{"compound": "MgTiO₃(0001) covered by Mo(110)", "method": "ML-r2SCAN+rVV10", "remark": "this method failed a lab check", "work of separation [J/m²]": 1.4}
{"compound": "Hf-terminated SrHfO₃(101) covered by Pd(111)", "method": "ML-r2SCAN+rVV10", "remark": "this method failed a lab check", "work of separation [J/m²]": 1.5}
{"compound": "Mo₂N(101) covered by CuAu(101)", "method": "ML-r2SCAN+rVV10", "remark": "this method failed a lab check", "work of separation [J/m²]": 2.6}
{"compound": "RuAl(110) on OsB2(110) (ruthenium diboride structure)", "method": "ML-r2SCAN+rVV10", "remark": "this method failed a lab check", "work of separation [J/m²]": 4.3}